MgCl1.95Br0.05 / ML-estimated thermal conductivity / 0.0331 W/(cm K)
CuMg0.48Sn1.52S4 / ML-estimated thermal conductivity / 0.0102 W/(cm K)
CuCo2S3.81Se0.19 / ML-estimated thermal conductivity / 0.055 W/(cm K)
V2Sb0.63S0.37C / ML-estimated thermal conductivity / 0.213 W/(cm K)
tetragonal AgAlMg2Te4 (I-42m, tetragonal) / ML-estimated thermal conductivity / 0.0133 W/(cm K)
ScBr3 / ML-estimated thermal conductivity / 0.0302 W/(cm K)
KLu(MoS4)2 / ML-estimated thermal conductivity / 0.0106 W/(cm K)
ZnBr / ML-estimated thermal conductivity / 0.0315 W/(cm K)
ZnHg2Se3 / ML-estimated thermal conductivity / 0.0093 W/(cm K)
BaCo7S29Se9 / ML-estimated thermal conductivity / 0.068 W/(cm K)
KNdTi2O6 / ML-estimated thermal conductivity / 0.0323 W/(cm K)